Machine-learning estimates, not calculations

crystal; functional; remark; work of separation W_sep [J m⁻²]
tetragonal Hf2Ge(211)/tetragonal Mn2Au(001) interface; ML-estimated r2SCAN+rVV10; -; 3.18
A15 Cr3Si(100)/cubic LaTe(100) interface; ML-estimated r2SCAN+rVV10; -; 2.45
tetragonal Sn(110)/hexagonal Pd2Si(10-10) interface; ML-estimated r2SCAN+rVV10; -; 2.2
trigonal Hf2N2S(0001)/orthorhombic Ag2GeS3(100) interface; ML-estimated r2SCAN+rVV10; -; 0.57
tetragonal AlInAs2(001) [zincblende (100)]/tetragonal MgSiAs2(001) interface; ML-estimated r2SCAN+rVV10; -; 1.32
hexagonal PdTe(10-10)/cubic Ge(110) interface; ML-estimated r2SCAN+rVV10; this method failed a lab check: work of separation; 1.6
cubic BaF2(110)/tetragonal MgH2(110) interface; ML-estimated r2SCAN+rVV10; -; 0.68
hexagonal SrCuAs(11-20)/rhombohedral KSmS2(0001) interface; ML-estimated r2SCAN+rVV10; -; 0.56